Machine-learning estimates, not calculations

SiC (P6_3mc, no. 186), Re diffusing interstitially, 4H, 2+ charge state; estimated DFT-r2SCAN; migration barrier: 2.48 eV
α-Al2O3, As substituting for Al complexed with Sn substituting for Al; ML-predicted DFT-HSE06 (remark: shallow levels aren't counted); transition level above valence band (+1/-1): 5.43 eV
Si, O at a substitutional site complexed with a vanadium interstitial; estimated DFT-HSE06 (remark: shallow levels aren't counted); transition level above valence band (+1/0): 0.81 eV
m-HfO2, As substituting for Hf complexed with W substituting for Hf; ML-predicted DFT-HSE06; binding energy (positive if they attract) (As_Hf(-1) + W_Hf(0) → As_Hf–W_Hf(-1)): 0.1 eV